{"compound": "CsRbCd2Cl6", "space_group": "Pmn21", "method": "ML-r2SCAN+rVV10", "effective mass of holes [m_e]": 1.5}
{"compound": "SrxPb1−xHfO3 (x = 0.5)/YxBi1−xScO3 (x = 0.5) heterojunction, pseudomorphic on SrTiO3(001)", "method": "an ML model of a dielectric-dependent hybrid + spin-orbit coupling", "remark": "this method failed a lab check", "barrier height for holes going from Sr0.5Pb0.5HfO3 to Y0.5Bi0.5ScO3 [eV]": -0.1}